Q: What does ML-r2SCAN+rVV10 give for C10H10Tl2O8P2 (space group P21/c, monoclinic)?
A: The mean sound speed is 1.76 km/s.

Q: What does ML-r2SCAN meta-GGA give for Na2MnAs2S6 (space group P21)?
A: The distance to the next valence band of its spin is 0.016 eV.

Task: estimate the ML-r2SCAN + SOC result for C16H10F4I2N6O2 (space group P2, monoclinic).
Answer: valence spin splitting 1.06 meV

Q: What does ML-r2SCAN shifted to the HSE06 gap + SOC give for BiGeCl7 (space group P21)?
A: The refractive index at 589 nm is 2.00.